Machine-learning estimates, not calculations

## 4H-SiC, Be_C-H_i pair
ML-predicted HSE06 results
remark: shallow levels aren't counted
transition level above valence band (0/-1): 0.88 eV

## C (space group Fd-3m), one B atom in place of a host C atom in the first coordination shell of a single Sc atom replacing C
ML-estimated HSE06 results
remark: shallow levels aren't counted
0/-1 level, VBM-referenced: 2.62 eV

## wurtzite GaN, C_N-N_i pair
ML-predicted HSE06 results
remark: shallow levels aren't counted
transition level above valence band (+4/+3): 0.33 eV

## polar orthorhombic HfO2, Fe on Hf's site next to Lu on Hf's site
estimated HSE06 results
remark: shallow levels aren't counted
-1/-2 ionization level above the VBM: 1.56 eV

## bixbyite Y2O3, Ta substituting for Y as a nearest neighbour of C on the O sublattice
surrogate HSE06 results
remark: shallow levels aren't counted
(+8/+6) level measured from the valence band maximum: 1.69 eV

## wurtzite ZnO, nearest-neighbour configuration of C on the O sublattice and Cu occupying one Zn site
ML-estimated HSE06 results
remark: shallow levels aren't counted
thermodynamic charge transition level (+2/+1) from the valence band: 0.92 eV

## zinc-blende AlAs, interstitial Co next to interstitial Cu
surrogate HSE06 results
remark: shallow levels aren't counted
(+2/0) level measured from the valence band maximum: 1.46 eV

## beta-Ga2O3 (space group C2/m), C_O-C_i pair
ML-HSE06 results
remark: shallow levels aren't counted
+6/+4 charge-state transition energy above the VBM: 1.19 eV

## bixbyite In2O3 (space group Ia-3), nearest-neighbour pair of the Lu_In substitutional defect and Ag on the In sublattice
surrogate HSE06 results
remark: shallow levels aren't counted
E(0/-1) − E_VBM: 1.19 eV

## wurtzite AlN (space group P63mc), Ba on Al's site next to Fe on Al's site
surrogate HSE06 results
remark: shallow levels aren't counted
transition level above valence band (+2/+1): 0.22 eV

## monoclinic ZrO2, In on Zr's site next to Mg on Zr's site
estimated HSE06 results
remark: shallow levels aren't counted
transition level above valence band (+1/0): 0.57 eV

## α-quartz SiO2, Ca_Si substitutional defect as a nearest neighbour of F at a site normally held by O
surrogate HSE06 results
remark: shallow levels aren't counted
transition level above valence band (0/-1): 2.09 eV